{"compound": "F-43m ZnSe(110) on C2/c NdNbO4(010)", "method": "ML-r²SCAN+rVV10 with HSE06 band edges", "remark": "4f levels left out", "VBO (ZnSe relative to NdNbO4) [eV]": 2.66}
{"compound": "Ga6MgIn", "space_group": "P4/mmm", "method": "ML-r2SCAN meta-GGA", "bulk elastic modulus [GPa]": 54}
{"compound": "FeBa3In8Sn4As16", "space_group": "I-4m2", "system": "(101) surface", "method": "ML-r²SCAN+rVV10", "specific surface energy [J/m^2]": 0.71}
{"compound": "amorphous Al0.6Y0.4O1.5 on 4H-SiC", "method": "ML-r²SCAN with hybrid band edges", "remark": "a learned potential made the glass; this method failed a lab check", "conduction-edge offset (Al0.6Y0.4O1.5 relative to 4H-SiC) [eV]": 0.78}